Estimates from a network trained on simulations for possibly hypothetical materials (not simulated directly).

Calculations on hexagonal potassium zirconium fluoride (P63mc, No. 186) with ML-r2SCAN yield an electron effective mass of 16.6 electron masses.
Calculations on monoclinic Co12Sb3RuF20 (P21/c, No. 14) with ML-r²SCAN+U yield an electron effective mass of 8.4 electron masses.
Calculations on Mg2Hf5O12 (P-1) with ML-r2SCAN yield an electron effective mass of 2.9 electron masses.
Calculations on monoclinic BaAl4O7 (C2/c, No. 15) with ML-r2SCAN yield an electron effective mass of 0.45 electron masses.
Calculations on monoclinic KTlMn2Br6 (C2/c, No. 15) with ML-r²SCAN+U yield an electron effective mass of 3.0 electron masses.
Calculations on Na2UO2(NiO3) (Cmcm) with ML-r²SCAN+U yield an electron effective mass of 15.6 electron masses.
With ML-r²SCAN+rVV10, we obtain for monoclinic B4H13C4 (P21/c, No. 14) an electron effective mass of 3.3 electron masses.
Calculations on monoclinic Lu4Cu4O9 (P21/m, No. 11) with ML-r²SCAN+rVV10 yield an electron effective mass of 2.71 electron masses.
Calculations on tetragonal ScPbNbO6 (P42nm, No. 102) with ML-r2SCAN yield an electron effective mass of 0.74 electron masses.
Calculations on LaNbO4 (I41/a) with ML-r2SCAN yield an electron effective mass of 3.9 electron masses.
With ML-r²SCAN+U, we obtain for monoclinic Ac3La3Mo2O14 (C2, No. 5) an electron effective mass of 4.2 electron masses.
Calculations on Ti3FeSn7F28 (C2/m) with ML-r²SCAN+U+rVV10 yield an electron effective mass of 21.9 electron masses.